| crystal | functional | remark | Schottky barrier Φn [eV] |
|---|---|---|---|
| ZrRh3 on diamond(001) | ML-r2SCAN with HSE06 band edges | this method failed a lab check | 4.3 |